Estimated by a model fitted to DFT

bixbyite Sc2O3, La on Sc's site next to Te on O's site / estimated HSE06 / binding energy with pair and constituents neutral: 0.4 eV
SiC, Mo_C with a neighbouring V_C in the +2 charge state, 4H / ML-HSE06 / migration barrier: 5.74 eV
α-quartz SiO2, Sn-on-Si substitution next to substitutional Fe on the Si site / ML-HSE06 (remark: shallow levels aren't counted) / (0/-1) level measured from the valence band maximum: 2.37 eV
monoclinic ZrO2, As_Zr-Hf_Zr complex / ML-predicted HSE06 (remark: shallow levels aren't counted) / location of ε(+1/-1) above the valence band edge: 3.15 eV
In0.5Ga0.5As, with In and Ga in alternate (001) planes (the real alloy is mostly random), Li_int in charge state +1 / ML-r2SCAN / migration barrier: 0.48 eV
bixbyite In2O3, Si at a site normally held by In in the first coordination shell of Mo occupying one In site / ML-HSE06 / association energy for Mo_In(+3) + Si_In(+1) → Mo_In–Si_In(+4): -0.2 eV
wurtzite GaN, nearest-neighbor pair of interstitial nitrogen and a F_i interstitial / estimated HSE06 / binding energy of the complex formed via F_i(+1) + N_i(+1) → F_i–N_i(+2): 1.69 eV
monoclinic HfO2, substitutional Ag on the Hf site in the first coordination shell of W substituting for Hf / estimated HSE06 / fixed-charge binding energy for Ag_Hf(-3) + W_Hf(0) → Ag_Hf–W_Hf(-3): 0.18 eV